Compound & Space group & System & Theory & Remark & Result \\
\hline
melt-quenched amorphous Ta$_{0.38}$Si$_{0.36}$Sr$_{0.26}$O$_{0.965}$N$_{0.643}$ & - & - & ML-DFT-HSE06 & a learned potential made the glass & predicted E$_{g}$ (with band tails) 3.52 eV \\
Cs$_{20}$BiAs$_{3}$S$_{16}$F$_{8}$ & Amm2, no. 38 & - & ML-HSEsol & - & formation energy from the elements -1.53 eV atom⁻¹ \\
amorphous La44Ir35Nb21 oxide & - & - & ML-r2SCAN+rVV10 & a learned potential made the glass & energy of formation ΔE$_{f}$ -2.86 eV atom⁻¹ \\
Fm-3m Cs$_{2}$TeBr$_{6}$ (100) deposited on F-43m InP (110) & - & - & ML-r2SCAN+rVV10 with HSE06 band edges & - & barrier height for holes going from Cs$_{2}$TeBr$_{6}$ to InP -1.27 eV \\
Nb$_{4}$SiTe$_{4}$ & Pbam, no. 55 & (0 1 0) surface plane & ML-BEEF-vdW, on RPBE's structures & - & BEEF-vdW-computed energy of adsorption for OH 1.01 eV \\
melt-quenched amorphous P$_{19}$Se$_{81}$ & - & - & ML-r2SCAN+rVV10 & a learned potential made the glass & dens. 3.92 g/cm3 \\
amorphous Ti10Se81Hf9 & - & - & ML-r2SCAN with HSE06's shift & a learned potential made the glass; this method failed a lab check & predicted optical band gap E$_{g}$ from the Tauc plot 1.46 eV \\
Ho(HF)(BF$_{4}$)$_{2}$F & P2$_{1}$/m, no. 11 & - & ML-DFT-HSE06 & 4f levels left out & predicted E$_{g}$ 10.14 eV \\
HfCrAgSe$_{3}$S & P31m, no. 157 & - & ML-r2SCAN and r2SCAN+rVV10 & - & static dielectric constant 22.8 \\
Sr$_{0.6}$Hf$_{0.4}$O$_{1.4}$ gate dielectric on SiGe$_{3}$ & - & - & ML-r2SCAN with hybrid band edges & a learned potential made the glass; this method failed a lab check & conduction band discontinuity (barrier for electrons) 2.14 eV \\
Ta$_{3}$Nb$_{2}$VCo$_{6}$Si$_{6}$ & Pm, no. 6 & (3 0 -1) surface plane & ML-DFT-r2SCAN & - & H adsorption energy (r2SCAN) -1.09 eV \\
ScMoGaO$_{6}$ (scandium molybdenum gallium oxide) & Cmmm, no. 65 & - & ML-r2SCAN+rVV10 & - & formation energy from the elements -2.57 eV atom⁻¹ \\